Estimates, from a fitted model

# ML-estimated band gap [eV]; ML-estimated Young modulus [gigapascals]
Tl2Hg3Se2S8 (space group C2) = 1.94 32.8
Cs4ZnBi2Cl12 (space group C2/m) = 3.26 22.2
HoInO3 = 3.72 173
Cu0.15Pb0.85SO3 = 2.85 46.9
NaNbSe1.98S0.02O7 = 3.75 69
InBi2O4Cl = 2.40 93
Zr0.75Hf0.25O2 = 5.13 248
BaGeTe4Hg = 1.20 30.6
Na1.94Li0.06CaP4O12 = 7.64 70
Ge0.98Sn0.02S2 = 3.44 35.8
NaAlP2S6 = 3.29 32.2
Na2HgGe2S6 = 2.69 31.6
Hg3AsS4Br0.6Cl0.4 = 2.38 39.3
Sr4Ca8ZnSe13 = 3.41 74
Zr0.9Ge0.1O2 = 5.41 219
Sn0.92P0.08S = 1.29 40.8
MgAl1.25Sb0.75S4 = 2.67 51
CsScSe2 = 2.38 62
Li2Zr0.95Ti0.05TeO6 = 3.89 211
CsErCdS3 = 3.22 45.6
Rb2GeI5.87Br0.13 = 1.29 13.5
Na2CuH4Se2O10 = 3.21 53
PrAlZn9O12 = 3.14 125
YB2ClO4 = 6.51 111